Output of a DFT surrogate for materials that may not exist (not simulated directly):

* amorphous Al47Y43Ni10 oxide: ML-r²SCAN with HSE06's shift (remark: a learned potential made the glass; this method failed a lab check) estimated Tauc gap 4.8 eV
* amorphous Al79Hf21 oxide: ML-r²SCAN with HSE06's shift (remark: a learned potential made the glass; this method failed a lab check) estimated Tauc gap 5.9 eV
* amorphous B0.86Si0.14Ox: ML-r²SCAN with HSE06's shift (remark: a learned potential made the glass; this method failed a lab check) estimated Tauc gap 8.0 eV
* amorphous Al0.71Zr0.29O1.65: ML-r²SCAN with HSE06's shift (remark: a learned potential made the glass; this method failed a lab check) estimated Tauc gap 5.5 eV
* amorphous silicon boron lutetium oxynitride (Si0.64B0.28Lu0.08O0.854N0.644): ML-r²SCAN with HSE06's shift (remark: a learned potential made the glass; this method failed a lab check) estimated Tauc gap 5.0 eV
* amorphous hafnium lanthanum oxynitride (Hf0.7La0.3O0.812N0.692): ML-r²SCAN with HSE06's shift (remark: a learned potential made the glass; this method failed a lab check) estimated Tauc gap 3.2 eV
* amorphous Si49B28P14Li9 oxide: ML-r²SCAN with HSE06's shift (remark: a learned potential made the glass; this method failed a lab check) estimated Tauc gap 7.8 eV
* amorphous Ge0.57Si0.4Zr0.03: ML-r²SCAN with HSE06's shift (remark: a learned potential made the glass; this method failed a lab check) estimated Tauc gap 0.9 eV
* amorphous Se0.59Te0.34Ge0.07: ML-r²SCAN with HSE06's shift (remark: a learned potential made the glass; this method failed a lab check) estimated Tauc gap 0.9 eV
* amorphous Hf46Y30Fe17La7 oxide: ML-r²SCAN with HSE06's shift (remark: a learned potential made the glass; this method failed a lab check) estimated Tauc gap 4.5 eV
* amorphous In75Al13Si12 oxide: ML-r²SCAN with HSE06's shift (remark: a learned potential made the glass; this method failed a lab check) estimated Tauc gap 2.6 eV
* amorphous Ge0.53S0.33Te0.14: ML-r²SCAN with HSE06's shift (remark: a learned potential made the glass; this method failed a lab check) estimated Tauc gap 0.6 eV
* amorphous silicon magnesium oxynitride (Si0.84Mg0.16O1.628N0.142): ML-r²SCAN with HSE06's shift (remark: a learned potential made the glass; this method failed a lab check) estimated Tauc gap 6.3 eV
* amorphous Si0.7La0.18Zr0.12O1.91: ML-r²SCAN with HSE06's shift (remark: a learned potential made the glass; this method failed a lab check) estimated Tauc gap 6.1 eV
* amorphous silicon yttrium strontium aluminum oxynitride (Si0.85Y0.07Sr0.05Al0.03O1.382N0.345): ML-r²SCAN with HSE06's shift (remark: a learned potential made the glass; this method failed a lab check) estimated Tauc gap 5.6 eV
* amorphous Te0.69Se0.31: ML-r²SCAN with HSE06's shift (remark: a learned potential made the glass; this method failed a lab check) estimated Tauc gap 0.6 eV
* amorphous Ti0.42Sn0.42Na0.16O1.76: ML-r²SCAN with HSE06's shift (remark: a learned potential made the glass; this method failed a lab check) estimated Tauc gap 3.9 eV
* amorphous Se0.48Ge0.29Sr0.23: ML-r²SCAN with HSE06's shift (remark: a learned potential made the glass; this method failed a lab check) estimated Tauc gap 1.7 eV
* amorphous S0.74As0.21P0.05: ML-r²SCAN with HSE06's shift (remark: a learned potential made the glass; this method failed a lab check) estimated Tauc gap 2.3 eV
* amorphous Si0.66Al0.19Zn0.15O1.76: ML-r²SCAN with HSE06's shift (remark: a learned potential made the glass; this method failed a lab check) estimated Tauc gap 5.4 eV
* amorphous Ga0.36Ta0.36Zr0.28O2: ML-r²SCAN with HSE06's shift (remark: a learned potential made the glass; this method failed a lab check) estimated Tauc gap 4.9 eV
* amorphous Te72Si28 oxynitride with 8% N: ML-r²SCAN with HSE06's shift (remark: a learned potential made the glass; this method failed a lab check) estimated Tauc gap 3.5 eV
* amorphous Hf0.72Si0.23Al0.05O1.98: ML-r²SCAN with HSE06's shift (remark: a learned potential made the glass; this method failed a lab check) estimated Tauc gap 5.7 eV
* amorphous Hf38Sr36La15Y11 oxide: ML-r²SCAN with HSE06's shift (remark: a learned potential made the glass; this method failed a lab check) estimated Tauc gap 5.3 eV
* amorphous hafnium scandium oxynitride (Hf0.91Sc0.09O1.303N0.434): ML-r²SCAN with HSE06's shift (remark: a learned potential made the glass; this method failed a lab check) estimated Tauc gap 3.8 eV
* amorphous silicon aluminum oxynitride (Si0.73Al0.27O0.992N0.582): ML-r²SCAN with HSE06's shift (remark: a learned potential made the glass; this method failed a lab check) estimated Tauc gap 5.4 eV
* amorphous Ge0.46S0.29Se0.25: ML-r²SCAN with HSE06's shift (remark: a learned potential made the glass; this method failed a lab check) estimated Tauc gap 1.1 eV
* amorphous Zr39La34Al27 oxide: ML-r²SCAN with HSE06's shift (remark: a learned potential made the glass; this method failed a lab check) estimated Tauc gap 5.4 eV
* amorphous La0.42As0.32S0.26: ML-r²SCAN with HSE06's shift (remark: a learned potential made the glass; this method failed a lab check) estimated Tauc gap 2.0 eV
* amorphous Ta0.69Si0.17Hf0.14O2.34: ML-r²SCAN with HSE06's shift (remark: a learned potential made the glass; this method failed a lab check) estimated Tauc gap 4.8 eV
* amorphous Ti0.55Lu0.38P0.07O1.85: ML-r²SCAN with HSE06's shift (remark: a learned potential made the glass; this method failed a lab check) estimated Tauc gap 4.3 eV
* amorphous Si61Sr21P18 oxide: ML-r²SCAN with HSE06's shift (remark: a learned potential made the glass; this method failed a lab check) estimated Tauc gap 6.9 eV